Estimated by a model fitted to DFT

* SiC, Co_int^+2, 4H: ML-r2SCAN migration enthalpy 2.35 eV
* GeO2, Ca substituting Ge and migrating via a Ge vacancy, q = -6, rutile: ML-predicted HSE06 energy barrier for diffusion (excluding formation) 2.47 eV
* fluorite CaF2, diffusing La interstitials [+3]: ML-estimated r2SCAN energy barrier for diffusion (excluding formation) 3.03 eV
* Al2O3 (C2/m), Cr(i) carrying total charge +1, θ-phase: estimated r2SCAN kinetic barrier to long-range diffusion 0.4 eV
* GaP, +1 state of F(i), zinc-blende: ML-estimated r2SCAN migration barrier 1.45 eV
* ZrSiO4 (I41/amd), diffusing Sb interstitials in charge state +3, zircon-type: surrogate r2SCAN diffusion barrier 1.53 eV
* GaSb (F-43m), +1 state of Hf_i, zinc-blende: ML-r2SCAN migration barrier 1.56 eV
* Ga2O3 (C2/m), interstitial Zn, q = 0, β-phase: ML-predicted r2SCAN long-range migration barrier 0.43 eV
* ZnO (P63mc), Nb_i carrying total charge +5, wurtzite: ML-r2SCAN migration barrier 1.56 eV
* Si (Fd-3m), interstitial Ru carrying total charge +1, diamond-cubic: ML-HSE06 migration barrier 0.99 eV
* ZrO2, mobile interstitial Pt in charge state +1, tetragonal: ML-r2SCAN migration energy 1.67 eV
* In0.5Ga0.5As, with In and Ga in alternate (001) planes (the real alloy is mostly random), interstitial B with charge +3: surrogate r2SCAN kinetic barrier to long-range diffusion 1.15 eV